Machine-learning estimates, not calculations

estimated DFT-HSE06 run on monoclinic zirconium dioxide in P2₁/c, migration of the Re_Zr–V_Zr pair, q=-1 finished: migration barrier = 3.4 eV
ML-DFT-HSE06 run on Al2O3 in C2/m, C migration by the interstitial mechanism, θ-phase, charge +2 finished: migration barrier = 1.39 eV
estimated DFT-HSE06 run on zincite (zinc oxide), Zn-site Al next to the C interstitial (remark: shallow levels aren't counted) finished: ε(2+/+) − Ev = 1.13 eV
ML-estimated DFT-HSE06 run on monoclinic HfO2 in P21/c, Lu on Hf's site next to N on O's site (remark: shallow levels aren't counted) finished: ε(3+/2+) − Ev = 1.52 eV
ML-DFT-HSE06 run on 3C-silicon carbide in F4̄3m, migration of the As_Si–V_Si pair, q=+3 finished: migration barrier = 7.04 eV
surrogate DFT-r2SCAN run on fluorite-type cobalt disilicide in Fm3̄m, interstitial He (Heᵢ) diffusion finished: migration barrier = 0.28 eV
estimated DFT-HSE06 run on C in Fd-3m, Pd on C's site next to interstitial Cl (remark: shallow levels aren't counted) finished: ε(−/2−) − Ev = 5.24 eV
surrogate DFT-HSE06 run on molybdenite (molybdenum disulphide) in P6₃/mmc, Mo-site B next to Mo-site K finished: binding energy for B_Mo[−] + K_Mo[0] -> (B_Mo-K_Mo)[−] (> 0 is attractive) = 1.96 eV